Surrogate-model predictions

Calculations on YSi₂ (101̄1) (P6/mmm) deposited on TiW (111) (Fd3̄m) [bcc (111)] with ML-r2SCAN+rVV10 yield a W_sep of 3.68 J m-2.
Calculations on I41/amd YSi2(101) on Pnma Ba3GeO(010) with ML-r2SCAN+rVV10 (remark: this method failed a lab check: work of separation) yield a W_sep of 1.49 J m-2.
With ML-r2SCAN+rVV10, we obtain for Fm-3m Co2MnAl(100) on Im-3m Nb(100) a W_sep of 4.28 J m-2.
Calculations on the Os (0001)/monoclinic tungsten trioxide-type WO₃ (1̄01) interface with ML-r2SCAN+rVV10 (remark: this method failed a lab check: a work of adhesion's change between two substrates) yield a W_sep of 0.92 J m-2.
With ML-r2SCAN+rVV10, we obtain for MoSi₂ (101) (I4/mmm) deposited on SiC (110) (F4̄3m) (remark: this method failed a lab check: work of separation) a W_sep of 3.8 J m-2.
With ML-r2SCAN+rVV10, we obtain for Co₂Si (001) (Pnma) deposited on Cr₂O₃ (011̄2) (R3̄c) (remark: this method failed a lab check: work of separation) a W_sep of 1.99 J m-2.
With ML-r2SCAN+rVV10, we obtain for C (0001) (P6₃/mmc) deposited on CaAgP (101̄0) (P6̄2m) (remark: this method failed a lab check: work of separation) a W_sep of 0.44 J m-2.
Calculations on Pa-3 CuS2(110) on C2/m Gd3BiO3(100) with ML-r2SCAN+rVV10 (remark: this method failed a lab check: work of separation) yield a W_sep of 1.87 J m-2.
With ML-r2SCAN+rVV10, we obtain for Nb₄AlC₃ (0001) (P6₃/mmc) deposited on Pt₃Ge (101) (I4/mcm) a W_sep of 4.86 J m-2.
Calculations on SiSe₂ (010) (Ibam) deposited on CsGeI₃ (112̄0) (R3m) with ML-r2SCAN+rVV10 yield a W_sep of 0.16 J m-2.
With ML-r2SCAN+rVV10, we obtain for MoS₂ (0001) (R3m) deposited on OsAs₂ (010) (Pnnm) a W_sep of 0.43 J m-2.
Calculations on Nb₃Pt (100) (Pm3̄n) deposited on KLaO₂ (101̄4) (R3̄m) with ML-r2SCAN+rVV10 (remark: this method failed a lab check: work of separation) yield a W_sep of 1.64 J m-2.
With ML-r2SCAN+rVV10, we obtain for Cu₃AsS₄ (010) (Pmn2₁) deposited on KSmS₂ (0001) (R3̄m) a W_sep of 0.26 J m-2.
Calculations on P6/mmm TaB2(10-11) on P42/ncm AuBr(001) with ML-r2SCAN+rVV10 (remark: this method failed a lab check: work of separation) yield a W_sep of 0.44 J m-2.
With ML-r2SCAN+rVV10, we obtain for P42/nmc HfO2(100) on I41/a ZrGeO4(112) a W_sep of 1.3 J m-2.
With ML-r2SCAN+rVV10, we obtain for P-6m2 WC(10-10) on Fm-3m HfO2(110) (remark: this method failed a lab check: work of separation) a W_sep of 1.55 J m-2.
With ML-r2SCAN+rVV10, we obtain for PaAs (100) (Fm3̄m) deposited on MgSb₂O₆ (100) (P4₂/mnm) (remark: this method failed a lab check: work of separation) a W_sep of 4.09 J m-2.
Calculations on W (111) (Im3̄m) deposited on YRh₂ (100) (Fd3̄m) with ML-r2SCAN+rVV10 yield a W_sep of 4.65 J m-2.
Calculations on ThNiSn (110) (F4̄3m) deposited on Cu₂HgGeS₄ (110) (I4̄2m) with ML-r2SCAN+rVV10 yield a W_sep of 2.13 J m-2.
With ML-r2SCAN+rVV10, we obtain for PdCoO₂ (011̄5) (R3̄m) deposited on IrGe (011) (Pnma) a W_sep of 2.39 J m-2.
Calculations on Ru (0001) (P6₃/mmc) deposited on LiPb (112̄0) (R3̄m) with ML-r2SCAN+rVV10 yield a W_sep of 2.54 J m-2.
With ML-r2SCAN+rVV10, we obtain for TiRu (111) (Pm3̄m) deposited on NiSb (101̄1) (P6₃/mmc) a W_sep of 3.86 J m-2.
Calculations on AlInAs₂ (001) (P4̄m2) [zincblende (100)] deposited on PdP₂O₆ (010) (Pmna) with ML-r2SCAN+rVV10 yield a W_sep of 0.71 J m-2.
With ML-r2SCAN+rVV10, we obtain for the V (110)/Sn-terminated orthorhombic perovskite-type SrSnO₃ (010) interface (remark: this method failed a lab check: a work of adhesion's change between two substrates) a W_sep of 4.65 J m-2.
With ML-r2SCAN+rVV10, we obtain for GeTe (110) (Fm3̄m) deposited on CdSnAs₂ (110) (I4̄2d) a W_sep of 0.76 J m-2.
Calculations on SiO₂ (001) (P4₁2₁2) deposited on PdS₂ (001) (Pbca) with ML-r2SCAN+rVV10 yield a W_sep of 0.6 J m-2.
With ML-r2SCAN+rVV10, we obtain for Fe₂B (001) (I4/mcm) deposited on Ti₂AlC (0001) (P6₃/mmc) a W_sep of 4.99 J m-2.
Calculations on Pm-3m LaCd(100) on Fd-3m LuIr2(111) with ML-r2SCAN+rVV10 yield a W_sep of 3.69 J m-2.
Calculations on Pm-3m LuPd(100) on Fm-3m Ca(111) with ML-r2SCAN+rVV10 yield a W_sep of 2.44 J m-2.
Calculations on Pnma TlAgTe(100) on P2/c InNbO4(010) with ML-r2SCAN+rVV10 yield a W_sep of 0.46 J m-2.
Calculations on Fe₄N (110) (Pm3̄m) deposited on YSi (010) (Cmcm) with ML-r2SCAN+rVV10 yield a W_sep of 2.98 J m-2.
With ML-r2SCAN+rVV10, we obtain for CdCN₂ (011̄2) (R3̄m) deposited on ScTaO₄ (010) (P2/c) a W_sep of 1 J m-2.